Surrogate-model predictions for real and hypothetical materials

tetragonal CoNi7Bi8 (space group I-4); ML-r2SCAN; heat of formation 0.10 eV/atom
triclinic Zn6CdMo3O14 (space group P-1); ML-r2SCAN+U; heat of formation -1.74 eV/atom
trigonal Cs2Sr2SbAsO6 (space group P3); ML-r2SCAN; heat of formation -2.13 eV/atom
In5Ti7Ru7 (space group P3m1); ML-r2SCAN; heat of formation -0.49 eV/atom
tetragonal Ti3WN4 (space group P4/mmm); ML-r2SCAN; heat of formation -1.44 eV/atom
cubic Cr6GaPd (space group Pm-3); ML-r2SCAN; heat of formation 0.03 eV/atom
hexagonal Li3Mg2Al3Cu2 (space group P63/mmc); ML-r2SCAN; heat of formation -0.16 eV/atom
orthorhombic ScCo2MgIn (space group Cmcm); ML-r2SCAN; heat of formation -0.09 eV/atom
monoclinic BaSb2Se4 (space group Cc); ML-r2SCAN+rVV10; heat of formation -0.89 eV/atom
RbNaB2Br4 (space group P2/m); ML-r2SCAN+rVV10; heat of formation -1.00 eV/atom
triclinic Co2Ti3V(PO4)6 (space group P1); ML-r2SCAN+U; heat of formation -2.62 eV/atom
orthorhombic ZnAuF3 (space group Pmmm); ML-r2SCAN; heat of formation -1.73 eV/atom
tetragonal Pt7SiGe2 (space group I4/mmm); ML-r2SCAN; heat of formation -0.49 eV/atom
tetragonal Ba2Ir3GaAs4 (space group P-4m2); ML-r2SCAN; heat of formation -0.66 eV/atom
LaGa5 (space group C2/m); ML-r2SCAN; heat of formation -0.41 eV/atom
Zn2OF2 (space group P32); ML-r2SCAN+rVV10; heat of formation -2.14 eV/atom
Na2Mn(H2As2O7)2·2H2O (space group P-1); ML-r2SCAN+U; heat of formation -1.45 eV/atom
tetragonal RhPtO2 (space group P4/mmm); ML-r2SCAN; heat of formation -0.50 eV/atom
tetragonal BaAg2GeS4 (space group I-42m); ML-r2SCAN+rVV10; heat of formation -0.93 eV/atom
tetragonal LaRh2GeSi (space group I4mm); ML-r2SCAN; heat of formation -1.06 eV/atom
monoclinic Nb13In3 (space group C2); ML-r2SCAN; heat of formation -0.03 eV/atom
tetragonal Ir4Si3 (space group I4/mmm); ML-r2SCAN; heat of formation -0.54 eV/atom
trigonal ZnCoNi2O5 (space group P3121); ML-r2SCAN; heat of formation -1.25 eV/atom
rhombohedral Mn2Ir2Pt5Rh5 (space group R-3m); ML-r2SCAN; heat of formation -0.18 eV/atom
Ca3ZnAl4O10 (space group Pca21); ML-r2SCAN; heat of formation -3.14 eV/atom
tetragonal FeNi11Al4 (space group I4/mmm); ML-r2SCAN; heat of formation -0.42 eV/atom
Rh2GeSb (space group Pmn21); ML-r2SCAN; heat of formation -0.56 eV/atom
hexagonal Na12Hf2Zn2Ga2Au5 (space group P-6m2); ML-r2SCAN; heat of formation -0.21 eV/atom
tetragonal Sc6In3Si2GeSe6 (space group P-4m2); ML-r2SCAN+rVV10; heat of formation -1.30 eV/atom
tetragonal Hf2AuGa (space group I4/mmm); ML-r2SCAN; heat of formation -0.45 eV/atom
triclinic Y2Ca4C3S (space group P1); ML-r2SCAN; heat of formation -0.56 eV/atom
tetragonal Pd16SiBi7 (space group I4/mmm); ML-r2SCAN; heat of formation -0.26 eV/atom